Estimates for ideal, clean interfaces

- Mg(0001)–Sn-terminated Ti₂SnC(0001) (211 MAX structure) interface: ML-predicted r²SCAN+rVV10 (remark: this method has passed no lab check, and failed one on pairs that react) ideal work of separation (W_sep) 1.6 J/m2
- I41/amd BaCu2O2(001) on R-3m RbTmO2(0001): ML-predicted r²SCAN+rVV10 separation work 0.54 J/m2
- Cr₂AlC(10-10) (P6₃/mmc)/ThN(111) (Fm-3m) stack: ML-predicted r²SCAN+rVV10 separation work 2.38 J/m2
- V₂C(110) (Pbcn)/C(110) (Fd-3m) stack: ML-predicted r²SCAN+rVV10 (remark: this method failed a lab check: work of separation) separation work 6 J/m2
- LaMg₃(111) (Fm-3m)/NbGa₃(001) (I4/mmm) stack: ML-predicted r²SCAN+rVV10 separation work 2.18 J/m2
- VB(001) (Cmcm)/NbN(100) (Fm-3m) stack: ML-predicted r²SCAN+rVV10 separation work 3.6 J/m2
- Mo₃Ge(111) (Pm-3n)/BaNiF₆(11-20) (R-3m) stack: ML-predicted r²SCAN+rVV10 (remark: this method failed a lab check: work of separation) separation work 3.21 J/m2
- AlInAs₂(100) (P-4m2) [zincblende (110)]/IrAs₃(110) (Im-3) stack: ML-predicted r²SCAN+rVV10 separation work 1.75 J/m2
- TiGe₂(001) (Fddd)/K₂Te(111) (Fm-3m) stack: ML-predicted r²SCAN+rVV10 (remark: this method failed a lab check: work of separation) separation work 0.36 J/m2
- Sn(101) (I4₁/amd)/Ni₃N(10-11) (P6₃22) stack: ML-predicted r²SCAN+rVV10 separation work 3.34 J/m2
- PrCd(100) (Pm-3m)/CuGaSe₂(101) (I-42d) stack: ML-predicted r²SCAN+rVV10 (remark: this method failed a lab check: work of separation) separation work 2.41 J/m2
- Fm-3m Ir(100) on Cmcm ZrSi2(001): ML-predicted r²SCAN+rVV10 separation work 5.08 J/m2